# Approximate values from a learned model

Calculations on orthorhombic AuNiHf in Cmcm, No. 63 with ML-DFT (r2SCAN) yield a N(E_F) of 0.36 per eV per atom.
Calculations on orthorhombic Zn3Ag2In in Cmmm, No. 65 with ML-DFT (r2SCAN) yield a N(E_F) of 0.27 per eV per atom.
With ML-DFT (r2SCAN), we obtain for monoclinic Ca4Sr4Ba3 in C2/m, No. 12 a N(E_F) of 1.0 per eV per atom.
With ML-DFT (r2SCAN), we obtain for Ca2V2FeSi in Imm2 a N(E_F) of 0.53 per eV per atom.
With ML-DFT (r2SCAN), we obtain for SrZnAs2 in Pnma a N(E_F) of 0.044 per eV per atom.
Calculations on rhombohedral Pd3YP in R-3m, No. 166 with ML-DFT (r2SCAN) yield a N(E_F) of 0.34 per eV per atom.
With ML-r2SCAN+rVV10, we obtain for tetragonal Pd2Si (dipalladium silicide) in I4/mmm, No. 139 a N(E_F) of 0.30 per eV per atom.
Calculations on hexagonal Pd2SnTe2 in P63/mmc, No. 194 with ML-r2SCAN+rVV10 yield a N(E_F) of 0.45 per eV per atom.